Approximate values from a learned model for real and hypothetical materials (not simulated directly):

Calculations on P63/mmc AuSn(10-11) on Pnma SrHfO3(010) with ML-r2SCAN+rVV10 with HSE06 band edges (remark: this method failed a lab check) yield an electron barrier of 2.36 eV. Calculations on δ-Ni2Si(101)/layered LiNbO2(0001) with ML-r2SCAN+rVV10 with HSE06 band edges (remark: this method failed a lab check) yield an electron barrier of 2.29 eV. Calculations on Fm-3m Ca(111) on I-42d AgInTe2(110) with ML-r2SCAN+rVV10 with HSE06 band edges (remark: this method failed a lab check) yield an electron barrier of -0.16 eV. With ML-r2SCAN+rVV10 with HSE06 band edges, we obtain for orthorhombic NiGe(101)/rhombohedral Ba2NF(10-14) (remark: this method failed a lab check) an electron barrier of 0.60 eV. Calculations on fcc Pd(111)/trigonal La2O2S(0001) with ML-r2SCAN+rVV10 with HSE06 band edges (remark: this method failed a lab check) yield an electron barrier of 2.20 eV. Calculations on hexagonal Co(10-11)/tetragonal KrF2(101) with ML-r2SCAN+rVV10 with HSE06 band edges (remark: this method failed a lab check) yield an electron barrier of 1.07 eV. Calculations on I4/mmm Gd2BiO2(103) on F-43m GaAs(100) with ML-r2SCAN+rVV10 with HSE06 band edges (remark: this method failed a lab check; 4f levels left out) yield an electron barrier of 0.93 eV. Calculations on orthorhombic CrB(111)/hexagonal ZnO(0001)A with ML-r2SCAN+rVV10 with HSE06 band edges (remark: this method failed a lab check) yield an electron barrier of 0.27 eV. Calculations on Cmce CoGe2(110) on Pmc21 InGaN2(100) [wurtzite (11-20)] with ML-r2SCAN+rVV10 with HSE06 band edges (remark: this method failed a lab check) yield an electron barrier of 0.05 eV. With ML-r2SCAN+rVV10 with HSE06 band edges, we obtain for cubic HfRu(100)/wurtzite-derived Mg2PN3(100) (remark: this method failed a lab check) an electron barrier of 2.75 eV. With ML-r2SCAN+rVV10 with HSE06 band edges, we obtain for CrB-type NiB(111)/tetragonal Sm2O2Te(101) (remark: this method failed a lab check; 4f levels left out) an electron barrier of 1.52 eV. Calculations on cubic ScS(100)/tetragonal Ga2AsP(100) [zincblende (110)] with ML-r2SCAN+rVV10 with HSE06 band edges (remark: this method failed a lab check) yield an electron barrier of 1.21 eV.